orthorhombic BaLaAgSeS2 (space group Cmcm) / ML-GW (G0W0@r²SCAN) / predicted E_gap: 3.0 eV
trigonal CBi (space group P-31m), (10-11) surface / ML-r²SCAN / vacuum work function: 4.0 eV
a-C45La38H10Hf7 (ρ = 2.181 g/cm³) / ML-r²SCAN (remark: a learned potential made the glass) / dielectric constant κ (static): 18
Sr3Sc3NbGe2O14 (space group P321) / ML-r²SCAN / high-frequency dielectric constant: 3.7
monoclinic C14H13N3O3S (space group P2_1), C hopping between interstitial positions, ion charge: 2, path: the easiest / ML-r²SCAN+U on a learned potential's paths / migration energy barrier: 0.8 eV
Y5Se (space group Cm) / ML-r²SCAN / plasma frequency: 1.4 eV
cubic PdGe (space group Pm-3m), (110) surface / ML-r²SCAN / DFT-r2SCAN CO adsorption energy: -0.6 eV
orthorhombic Ag2MgSiSe4 (space group Pmn2_1), point defect V_Se^×, Se-rich / ML-r²SCAN+rVV10 / formation enthalpy: 2.3 eV
orthorhombic LaTa3O9 (space group Pnma), at 300 K / ML-r²SCAN / lattice thermal conductivity κ_l in the absence of isotopic disorder: 4 W/mK
cubic Ta2SnMo2O10 (space group P2_13), (100) surface, from the bulk band edges / ML-r²SCAN / ionisation energy: 6.2 eV
LaNi5S (space group P4/mmm), (001) surface / ML-RPBE / E_ads of CO (RPBE): -1.4 eV
orthorhombic Mg2SiO4 (space group Pnma), point defect Cl_i / an ML model of the study of a defect (r²SCAN, against HSE06's band edges) (remark: further charges may be stable) / defect formation enthalpy at mid-gap E_F under the growth conditions most favourable to the defect: 5.4 eV
Hf3AlN (001) [Cmcm] with a BaSnO3 (100) [Pm-3m] overlayer, coincidence cell 2 / ML-r²SCAN+rVV10 (remark: this method failed a lab check) / work of separation per unit area: 3.7 J m-2
V5Ru3 (space group Cmmm) / ML-r²SCAN / bulk resistivity at room temperature: 19 μΩ-cm
a-As22Te44Se34 / ML-r²SCAN+rVV10 (remark: a learned potential made the glass) / per-atom formation energy: 0.1 eV atom⁻¹
monoclinic CaN2 (space group C2/c), (10-1) surface / ML-r²SCAN / ionisation energy: 3.0 eV
Hf4Ti2Ni9O21 (space group P1) / ML-PBE0 / predicted E_gap: 4.7 eV
trigonal Na10TeSe3I2 (space group P-3m1), (20-21) surface / ML-r²SCAN+rVV10 / ionisation energy: 3.9 eV
monoclinic Sr2CeTa2N6 (space group C2) / ML-r²SCAN / incompressibility: 120 GPa
amorphous 70.1SiO2–29.9Ta2O5 (mol%) / an ML model of a learned potential / volumetric mass density: 4.3 g/cm^3
Cu3Au (111) deposited on CaSnO3 (001) / ML-r²SCAN+rVV10 with HSE06 band edges / n-SBH: 0.9 eV
Hf7Sb3H17C7SO4 (space group P21/c) / ML-r²SCAN+rVV10 / electron effective mass: 1.5 m_0
tetragonal Tl2In4P4Te19 (space group P-4), temperature: 300 / ML-r²SCAN / direction-averaged phonon thermal conductivity of the isotopically pure crystal at 300 K from the Boltzmann transport equation with r2SCAN: 0.30 W/mK
tetragonal LiGaS2 (space group I-42d) / ML-r²SCAN / mean linear CTE at 300 K: 10 ppm/°C
Bi2MgSe4 (space group R-3m), Li on Mg's site, in the growth that favours it most / ML-r²SCAN+rVV10 with HSE06 band edges (remark: further charges may be stable) / defect formation energy with E_F halfway between the VBM and CBM: -0.2 eV
ZnRh2O4 (111) [Fd-3m] grown on Ga2Se3 (010) [Cc] / ML-r²SCAN+rVV10 with HSE06 band edges / valence band lineup (ZnRh2O4 measured from Ga2Se3): -0.6 eV
BaMg4Te5 (space group P213) / ML-HSE06 / predicted E_gap: 2.9 eV
CaYMg4PdPt (space group P4/nmm) / ML-r²SCAN / incompressibility: 54 GPa
In0.1875Al0.6875Ga0.125As/GaAs0.8125P0.1875 heterojunction grown on AlAs(001) / ML-HSE06 with spin–orbit coupling (remark: this method failed a lab check) / conduction band lineup (GaAs0.8125P0.1875 measured from In0.1875Al0.6875Ga0.125As): -0.2 eV
amorphous Co57B16Ti27 / ML-r²SCAN (remark: a learned potential made the glass) / per-atom formation energy: -0.2 eV atom⁻¹
tetragonal Ti2Mn6Fe6CoAgIr2 (space group I4mm) / ML-r²SCAN / plasma frequency: 2.7 eV
Mg4In3NiTe10Ir6 (space group R-3m) / ML-HSE06 / predicted E_gap: 0.0 eV